Estimates, from a fitted model

# ML-estimated volume per atom [Å³ per atom]; ML-estimated formation enthalpy [eV/atom]
Zr0.8Ta1.2Si 17.15 -0.75
LiTl3Nb4P2O17 14.20 -2.45
Ge3Pb4Zn2SO15 14.64 -1.63
GaBa3B3O9 13.73 -2.99
AsCH3O3Sn 13.19 -0.82
Ag2Ni2S3O12 11.81 -1.32
RuSr3CaO6 14.10 -2.71
YbSr2AsO6 (Fm-3m) 13.10 -3.02
OsGdBrO3 16.84 -2.17
V2OF5 12.31 -3.06
Na3GdAs3Al3O15 11.80 -2.56
Ba0.9Mg0.1FeZnF7 13.10 -3.09
Tl4PtSe4 (P-1) 27.1 -0.33
AgRb2AsO4 18.85 -1.55
CuIr3La5O16 12.99 -2.41
Nd2Te2MoO10 (P-1) 14.53 -2.35
SrB2Te3 27.4 -0.55
BaNiAs2O7 13.69 -1.91
TeAuF8 15.21 -1.62
Cd2SbO4F 12.92 -1.70
TbMoN3 13.11 -0.99
SnH12N4Br12F6 18.36 -0.70
Rb2CdC4N4 25.5 -0.09
Cs8Al5H15 24.1 -0.34